Surrogate-model predictions for known or invented materials:

With ML-HSE06 + spin-orbit coupling, we obtain for the junction between AlAsSb (Sb content 75%) and In0.875Ga0.125As0.875P0.125, pseudomorphic on Al0.75Ga0.25Sb(001) (remark: this method failed a lab check) a ΔEc (second layer relative to the first layer) of -1.2 eV.

With ML-HSE06 + spin-orbit coupling, we obtain for the junction between AlAsSb (Sb content 62.5%) and In0.25Al0.25Ga0.5As, pseudomorphic on GaSb(001) (remark: this method failed a lab check) a ΔEc (second layer relative to the first layer) of -0.7 eV.

Calculations on the junction between InAlN (In content 25%) and InAlN (In content 12.5%), pseudomorphic on Al0.1875Ga0.8125N(0001) with ML-HSE06 + spin-orbit coupling (remark: this method failed a lab check) yield a ΔEc (second layer relative to the first layer) of 0.6 eV.

Calculations on the junction between InAlAs (In content 62.5%) and Al0.3125Ga0.6875As0.125Sb0.875, pseudomorphic on In0.5Al0.5As(001) with ML-HSE06 + spin-orbit coupling (remark: this method failed a lab check) yield a ΔEc (second layer relative to the first layer) of 0.6 eV.